These calculated values have been blurred a little, so none is exact

β-Si3N4, C atom occupying a N site next to an O atom at an interstitial site
functional: approximate HSE06
ε(+2/+1) − E_V: 0.43 eV

Cu2O (space group Pn-3m), V_Cu defect next to the V_Cu defect
functional: approximate HSE06
binding energy (positive if they attract) (v_Cu(-1) + v_Cu(-1) → v_Cu–v_Cu(-2)): -0.36 eV

alpha-GaN, Li_Ga-Mg_Ga pair
functional: approximate HSE06
binding energy for Li_Ga(-2) + Mg_Ga(-1) → Li_Ga–Mg_Ga(-3): -1.02 eV

YOF (space group R-3m), K on interstitial sites carrying total charge +1, rhombohedral
functional: approximate r2SCAN
migration barrier (within the (0 0 1) plane): 2.94 eV

α-quartz SiO2 (space group P3221), nearest-neighbour pair of F at a site normally held by O and the Ge-on-Si substitution
functional: approximate HSE06
energy of the +1/0 transition above the valence band top: 4.06 eV

MoS2, -1 state of mobile interstitial H, bulk 2H
functional: approximate r2SCAN
migration enthalpy (within the (0 0 1) plane): 0.18 eV

bulk 2H-WSe2, Re at a site normally held by W as a nearest neighbour of one O atom in place of a host Se atom
functional: approximate HSE06
remark: the donor level of Re_W is probably too deep
binding energy (Fermi level at mid-gap): -0.38 eV

Au (space group Fm-3m), substitutional Zr on the Au sublattice diffusing with a Au vacancy, fcc
functional: approximate r2SCAN
kinetic barrier to long-range diffusion (in all three dimensions): 1.02 eV

3C-SiC (space group F-43m), vanadium (V, which isn't a vacancy) on Si's site
functional: approximate HSE06
trap level Et − Ev (0/-): 2.15 eV

wurtzite AlN (space group P63mc), Ga on Al's site next to a vacancy of N
functional: approximate HSE06
binding energy (positive if they attract) (Ga_Al(0) + v_N(+3) → Ga_Al–v_N(+3)): 0.48 eV

germanium, complex of substitutional C on the Ge sublattice and a C_Ge substitution
functional: approximate HSE06
binding energy (positive if they attract) (C_Ge(0) + C_Ge(0) + 3 e⁻ → C_Ge–C_Ge(-3)): -0.95 eV

zinc-blende ZnSe (space group F-43m), nearest-neighbour pair of a single H interstitial and one Al atom in place of a host Zn atom
functional: approximate HSE06
neutral binding energy: 2.19 eV

wurtzite ZnO (space group P63mc), complex of Al on the Zn site and S substituting for O
functional: approximate HSE06
binding energy for E_F pinned at mid-gap: -0.81 eV

β-Ga2O3, In on the Ga sublattice immediately neighbouring one O atom in an interstitial position
functional: approximate HSE06
remark: the host may rearrange around In_Ga–O_i(+2)
(+2/+1) level measured from the valence band maximum: 0.66 eV

HfO2 (space group Pca21), one C atom in place of a host O atom next to substitutional Sr on the Hf site
functional: approximate HSE06
-1/-2 level relative to the VBM: 3.23 eV

InGaZnO4 (space group P2/m), nearest-neighbor pair of a vacant oxygen site and the gallium vacancy, an ordered alloy
functional: approximate HSE06
remark: the host may rearrange around v_Ga–v_O(+2); a lower state of v_Ga–v_O(+2) may be missing; the host may rearrange around v_Ga(0); v_Ga can rearrange into a lower defect
binding energy (positive if they attract) (v_Ga(0) + v_O(+2) → v_Ga–v_O(+2)): 1.25 eV